Machine-learning estimates, not calculations

Crystal & Functional & Remark & Work of separation W$_{sep}$ [J/m2] \\
\hline
ScSi(111) [Cmcm] deposited on FeAl$_6$(100) [Cmcm] & ML-predicted r2SCAN+rVV10 & - & 2.2 \\
As$_2$Te$_3$(001) [C2/m] deposited on Li$_2$CeP$_2$(0001) [P-3m1] & ML-predicted r2SCAN+rVV10 & - & 0.4 \\
Ta$_4$N$_5$(100) [I4/m] deposited on NbAs(001) [I4$_1$md] & ML-predicted r2SCAN+rVV10 & - & 3.8 \\
TiIr$_3$(100) [Pm-3m] deposited on InPO$_4$(001) [Cmcm] & ML-predicted r2SCAN+rVV10 & this method failed a lab check: work of separation & 2.5 \\
TiO$_2$(100) [P4$_2$/mnm] deposited on CuAlS$_2$(101) [I-42d] & ML-predicted r2SCAN+rVV10 & - & 0.8 \\
YSi$_2$(001) [I4$_1$/amd] deposited on Zr(0001) [P6$_3$/mmc] & ML-predicted r2SCAN+rVV10 & - & 3.7 \\
TaN(10-10) [P-6m2] deposited on AlInP$_2$(001) [P-4m2] [zincblende (100)] & ML-predicted r2SCAN+rVV10 & this method failed a lab check: work of separation & 0.7 \\
R-3m CuRhO2(01-12) on R-3m NaRhO2(10-14) & ML-predicted r2SCAN+rVV10 & - & 2.6 \\
Ir$_2$P(100) [Fm-3m] deposited on SrRuO$_3$(010) [Pnma] & ML-predicted r2SCAN+rVV10 & - & 3.5 \\
Ca$_2$AsI(10-11) [R-3m] deposited on AlP(110) [F-43m] & ML-predicted r2SCAN+rVV10 & - & 0.5 \\
NbPd$_3$(001) [I4/mmm] deposited on Pd$_{13}$Te$_3$(100) [Fd-3m] & ML-predicted r2SCAN+rVV10 & - & 4.3 \\
WC(10-11) [P-6m2] deposited on CsO(010) [Immm] & ML-predicted r2SCAN+rVV10 & this method failed a lab check: work of separation & 2.4 \\